formula & space group & theory & remark & result \\
\hline
K4TaAg2RuO8 & P-1 & ML-r²SCAN & without LO-TO splitting & highest zone-center phonon 768 cm-1 \\
Ge13Si10As21Se56 glass & - & ML-r2SCAN+D3 & a learned potential made the glass & predicted gap without tail states 1.77 eV \\
(La2O3)0.887(HfO2)0.113 glass & - & ML-r²SCAN & a learned potential made the glass & static dielectric constant 26.6 \\
N in Ti at 850 K & - & ML-r²SCAN & - & free energy of segregation to grain boundaries -0.04 eV \\